Estimates, from a fitted model

# ML-estimated elastic constant C11 [GPa]; ML-estimated Debye temperature Θ_D [K]; ML-estimated coefficient of thermal conductivity [W/(m K)]; ML-estimated highest optical phonon frequency [cm⁻¹]; ML-estimated volume modulus [gigapascals]
Pd2SiS4 = 46.2 222 4.34 631 30.1